A fitted model's guesses (not simulated directly)

1. KYZrO₄ in P-42₁m, substitutional I impurity at the O site (I(O)): ML-hybrid DFT (HSE06) (remark: further charges may be stable) donor level (0/1+) above E_v 4.55 eV
2. Zn(0001)–1L MoSi₂N₄ interface: ML-r²SCAN+rVV10 unrelaxed interfacial cleavage energy 0.37 J/m^2
3. (001)-oriented Zr₉In₂Sn surface in P4/mmm: ML-DFT (r2SCAN) surface energy per unit area 1.62 J/m^2
4. amorphous Zr–Hf–O–N (33.2 at.% Zr, 2.5 at.% Hf, 50.2 at.% O and 14.1 at.% N): ML-r²SCAN with HSE06's shift (remark: a learned potential made the glass; this method failed a lab check) predicted Tauc bandgap E_g 3.56 eV
5. Tl₂GaPtPbF₁₂ in R-3: ML-hybrid DFT (HSE06) predicted band-gap energy 3.14 eV
6. CaLaAg₂ in P4/mmm: ML-DFT (r2SCAN) ħω_p 4.58 eV
7. CuMnSiO₄ in F222: ML-r²SCAN+U modulus of rigidity (G) 45.9 GPa
8. Ga₁₃Sb₈P₅ in I-4: ML-DFT (r2SCAN) CBM effective mass 0.104 mₑ
9. Hf7Cu14Ge5Te14S13 in R3, Tm on Cu's site: ML-hybrid DFT (HSE06) (remark: further charges may be stable; 4f levels left out) donor level (0/1+) above E_v 0.97 eV
10. amorphous Ca–Si–O–N (23.2 at.% Ca, 19.8 at.% Si, 45.6 at.% O and 11.4 at.% N): ML-r²SCAN with HSE06's shift (remark: a learned potential made the glass; this method failed a lab check) predicted Tauc bandgap E_g 5.07 eV
11. MgTiO3 in R3c, Fe on Mg's site: ML-hybrid DFT (HSE06) (remark: further charges may be stable) donor level (0/1+) above E_v 3.35 eV
12. Al₀.₅₆₂₅Ga₀.₄₃₇₅As₀.₅Sb₀.₅–Hg₀.₁₈₇₅Zn₀.₅₆₂₅Mg₀.₂₅Se heterointerface (substrate: GaAs(001)): ML-HSE06 + SOC (remark: this method failed a lab check) conduction band offset ΔE_c (positive if lower in Al₀.₅₆₂₅Ga₀.₄₃₇₅As₀.₅Sb₀.₅) -0.59 eV
13. Sr₃Y₆MgCd₄Te₁₇ in C2/m: ML-hybrid DFT (HSE06) predicted band-gap energy 1.61 eV
14. HfB₂/ZnO(10-10): ML-DFT (r2SCAN) areal energy density of the interface -1.00 J/m^2
15. Ba2Mg7F18 in P-1: ML-DFT (r2SCAN) m_h* 18.6 mₑ
16. Pd(111) on GeO2(110) (rutile structure): ML-r²SCAN+rVV10 with HSE06 band edges Schottky barrier height for electrons 0.92 eV
17. (112)-oriented K₅CoO₂Se surface in P4/mmm, from the bulk band edges: ML-hybrid DFT (HSE06) ionization energy 2.42 eV
18. PtSn₄/β-Ga₂O₃(-201): ML-DFT (r2SCAN) areal energy density of the interface 1.04 J/m^2
19. amorphous Si18Te76S6: ML-r²SCAN+rVV10 (remark: a learned potential made the glass) energy of formation ΔE_f 0.00 eV per atom
20. Dy3HfGa7FeCu3Ru3 in I4mm: ML-DFT (r2SCAN) electrical resistivity at 300 K 48 micro-ohm cm
21. (11-20)-oriented Zn₃MgS₄ surface in R3m: ML-DFT (r2SCAN) ionization energy 6.41 eV
22. Y5Sn3 on ZnTe(110): ML-DFT (r2SCAN) areal energy density of the interface -0.74 J/m^2
23. amorphous Si45S30Ni25: ML-r²SCAN+rVV10 (remark: a learned potential made the glass) ρ 3.34 g/cm^3
24. ZnBeSe2 in Cm: ML-DFT (r2SCAN) high-frequency relative permittivity 5.96
25. Mn₂NiCuN in P4/mmm: ML-DFT (r2SCAN) ħω_p 3.07 eV
26. Ba3Ga2Sb4 in C2/m: ML-DFT (r2SCAN) modulus of rigidity (G) 15.7 GPa
27. monolayer HfS2 on Pb(100): ML-r²SCAN+rVV10 unrelaxed interfacial cleavage energy 0.41 J/m^2
28. Ca5La5MgInRu12 in Immm: ML-DFT (r2SCAN) modulus of rigidity (G) 29.4 GPa
29. Ca₂MgPt₄Ga₃ in P-4m2: ML-DFT (r2SCAN) ħω_p 4.46 eV
30. Sr₂Mg₅Zn₃ in Ibam: ML-DFT (r2SCAN) formation energy per atom -0.11 eV per atom
31. Nd2Cu2P2SO9 in R-3m: ML-r²SCAN+rVV10 average lattice thermal conductivity κ_L at 300 K without isotope scattering (Boltzmann transport equation, r2SCAN) 1.41 W/(m K)
32. LaAsS in P4/nmm: ML-r²SCAN+rVV10 predicted band-gap energy 0.00 eV